Throughout this document, values are a machine-learned model's estimates of what the named functional would produce, not calculations or measurements. Some random noise has been added.

System: the complex formed by substitutional hydrogen and nitrogen in an interstitial position in Ge; functional: estimated HSE; binding energy E_b (positive = bound) for neutral defects: about 2.5 eV.
Going by estimated HSE, the interstitial trapping energy (energy before capture minus energy after, neutral charge states throughout) for a vacancy with four Se on neighbouring lattice sites in diamond-cubic Ge (Fd-3m) with one Ni atom in an interstitial position attached should be about 1.1 eV.
Based on estimated HSE, the E$_{bind}$ (positive means attraction) for neutral defects for a defect pair of a substitutional Al impurity at the Ge site and an interstitial Mn atom in zinc-blende Si$_{0.5}$Ge$_{0.5}$ (F$\bar{4}$3m, #216, ordered alloy) is estimated at 1.8 eV.
The estimated HSE value of the association energy (neutral defects, energy cost of separating the pair) for a vacancy of Ge next to Ba on Ge's site in zinc-blende SiGe (F-43m, an ordered alloy) is about 2.9 eV.
If estimated HSE is used for a P substitutional on Si next to a vanadium substitutional on Si in zincblende Si0.5Ge0.5 (F-43m, cubic, ordered alloy), the resulting binding energy of the complex (neutral defects, positive means attraction) is 0.6 eV.
At the estimated HSE level, the binding energy (positive if they attract) (between neutral defects) for a Cr–F defect pair (Cr_Si–F_i) in zinc-blende Si0.5Ge0.5 (chemically ordered alloy) is 1.6 eV.
What does estimated HSE give for the binding energy (positive if they attract) (between neutral defects) of Ni on Ge's site next to interstitial Hf in diamond-cubic Ge (Fd-3m)? 2.1 eV.
The entry for the Ga4V complex in diamond-cubic Ge (Fd-3m) with the Au_i defect attached (remark: all defects neutral) records the estimated HSE binding energy of the added interstitial as about 4.50 eV.
As for the Cu interstitial bound to the vacancy-dopant cluster C2V in germanium (remark: all defects neutral), the incremental interstitial binding energy with estimated HSE comes out at 3.9 eV.
In this work, the binding energy of the complex (neutral defects, positive means attraction) for the H-Zn pair (Hᵢ–Znᵢ) in germanium at the estimated HSE level is 0.9 eV.
Estimated HSE puts the total association energy (energy released when the vacancy and all dopants come together, all species neutral) for a cluster of one N and two In substituted next to a vacancy in diamond cubic Si (Fd-3m) at 5.6 eV.
System: a monovacancy with two Sn and one Bi substituted in its first shell in germanium; functional: estimated HSE; total association energy (energy released when the vacancy and all dopants come together, all species neutral): 2.7 eV.
What does estimated HSE give for the E_bind for neutral pair from neutral constituents (energy cost of separating the pair) of the Al–Sb complex (Al_i–Sb_Si) in Si? about 0.1 eV.
Entry for the complex formed when an extra Li atom between lattice sites joins the C3V complex in diamond-cubic Ge (remark: all defects neutral): estimated HSE incremental interstitial binding energy = about 3.03 eV.
Next is the Pdᵢ-Zrᵢ associate in zinc-blende Si₀.₅Ge₀.₅ (ordered arrangement of the alloy atoms), where estimated HSE puts the binding energy (positive if they attract) (between neutral defects) at 1.3 eV.
We consider Bi on Ge's site next to Te on Ge's site in diamond-cubic Ge (Fd-3m), for which the estimated HSE pair binding energy (neutral defects, positive = bound) is 0.5 eV.
Modelling an interstitial scandium atom next to a calcium atom occupying a germanium lattice site (Sc_i–Ca_Ge) in zincblende Si0.5Ge0.5 (chemically ordered alloy) with estimated HSE, one finds that the binding energy (positive if they attract) (between neutral defects) is about 2.7 eV.
The entry for Bi on Ge's site next to interstitial Nb in zinc-blende SiGe (F-43m, an ordered alloy) records the estimated HSE E_bind for neutral pair from neutral constituents (positive if bound) as about 0.3 eV.
